Estimates, from a fitted model

Table. ML-estimated formation enthalpy [eV/atom].
AgSN = 0.38
Pb0.07Cd0.93I2 = -0.67
Er3B7Ir4 = -0.74
Tm3TcO8 = -3.14
NiSb3 = -0.17
Tl6Ga2Te9Se3 = -0.31
Ba2Be4Ge3 = -0.32
In4Sb = -0.04
Rb0.05Cs0.95S1.87 = -0.89
SnW3O8 = -2.01
Mn2Te2O5F2 (No. 81) = -1.81
LuCd = -0.37
AgS3 = -0.04
SrCaAg3AsSe5 = -0.88
Si4O17 = -1.55
Pr2Te3S12 = -0.71
NSi2 = -0.45
Ir0.1Mo0.9B2 = -0.42
K6Tl2Ag2Se4S = -0.94
PtSiF6 = -2.49
HoBiO3 (No. 62) = -2.54
PtSe = -0.32
InF2 = -2.43
K2Hg3O4 = -0.90
Rb2TePdCl8 = -1.25
Sm4Gd2Si2O13 = -3.71
EuBr3 = -2.03
K3AlRe3PO16 = -2.15
PBi (No. 160) = -0.03
AgCoSCl = -0.57
OsAs4 = -0.25
Ho2O2(ZrN2) = -2.90